Every entry in this file is a machine-learned estimate of what the listed functional would return, not a calculated or measured result. Some random noise has been added.

ML-estimated r2SCAN puts the dopant segregation energy (positive if the dopant prefers the semiconductor interior to every interface site) for the C interstitial at an interface site in the In (body-centred tetragonal)/SiGe(001) stack (remark: an idealized interface) at -1.95 eV.
In this work, the interface segregation energy (lowest-energy interface site minus semiconductor bulk site) for Al on the Ge sublattice at the interface of Ge(001) with an overlayer of LaGa2 (remark: an idealized interface) at the ML-estimated r2SCAN level is -0.7 eV.
We consider the O_i defect at the buried interface of EuSi2-covered Si(110) (remark: an idealized interface), for which the ML-estimated r2SCAN energy of segregation (dopant at the optimal interface site minus dopant in the semiconductor) is about -2.4 eV.
ML-estimated r2SCAN segregation energy for a single Zr interstitial placed at the Nb3Ge-on-Si(001) interface (remark: an idealized interface): about -3.4 eV.
The ML-estimated r2SCAN number for the segregation energy (best interface site versus semiconductor bulk, negative values favour pile-up) of a single Zn atom replacing Si at the interface that Si(110) forms with GdSi2 (ThSi2 type) (remark: an idealized interface) is about -2.3 eV.
